A fitted model's guesses for possibly hypothetical materials (not calculations)

When AgCuAlF6 in C2/c is calculated with ML-r²SCAN+U, the hole effective mass mp* is 7.6 m_e.
We ran ML-HSE06 + spin-orbit coupling on the In0.4375Ga0.5625As0.5P0.5/In0.25Ga0.75As0.25Sb0.75 heterojunction, strained to InP (001) (remark: this method failed a lab check) and found that its Ev(In0.4375Ga0.5625As0.5P0.5) - Ev(In0.25Ga0.75As0.25Sb0.75) is -0.82 eV.